A fitted model's guesses for materials that may not exist

Crystal & Theory & Remark & Unrelaxed work of separation [J m⁻²] \\
\hline
NbMo on amorphous Al2O3 with 2 O/nm² between them & ML-r2SCAN & a learned potential made the glass & 2.37 \\
Al3La deposited on a-Al2O3 & ML-r2SCAN & a learned potential made the glass & 1.75 \\